These calculated values have been blurred a little, so none is exact.

The short answer is that the approximate r2SCAN segregation energy normalized by the number of defects for a Σ9(114) grain boundary in Mo, second form, with its roomy atom taken out and its tight atom taken out is -3.1 eV.
Turning to a (11-23) grain boundary in Ru, second form, with its roomy atom taken out and its tight atom taken out, the approximate r2SCAN (Ansatz, on a learned potential's structure, mesh ang: 32) segregation energy normalized by the number of defects amounts to about -0.90 eV.
As for a Σ3(112) grain boundary in W with H in hole 1 and P for its roomy atom, in a 3-fold cell, the segregation energy normalized by the number of defects with approximate r2SCAN (Ansatz, on a learned potential's structure, mesh ang: 24) comes out at -0.27 eV.
The segregation energy normalized by the number of defects that approximate r2SCAN (Ansatz, relaxing) assigns to a Σ7 twist (111) grain boundary in Cu with its roomy atom taken out is -0.18 eV.
The segregation energy normalized by the number of defects obtained with approximate r2SCAN (Ansatz, on a learned potential's structure, mesh ang: 32) for the Σ5(310) grain boundary of Cu doped interstitially with S at site 1 is -0.8 eV.
Approximate LDA (Quantum ESPRESSO, on a learned potential's structure, mesh ang: 32) puts the segregation energy normalized by the number of defects for the Ru (10-13) GB decorated with S on the dilated substitutional site at about -0.25 eV.
We consider a (10-11) grain boundary in Ru with N in hole 2 and N in hole 3, for which the approximate LDA (VASP, on a learned potential's structure, mesh ang: 32) segregation energy normalized by the number of defects is about -0.64 eV.
Based on approximate r2SCAN, the segregation energy normalized by the number of defects for the Σ5(210) grain boundary of Mo doped interstitially with C at site 3 is estimated at about -2.07 eV.
For the segregation energy normalized by the number of defects for a Σ13(510) grain boundary in molybdenum with boron segregated to interstitial site 1, the approximate r2SCAN (VASP, on a learned potential's structure, coarse mesh) value is -3.76 eV.
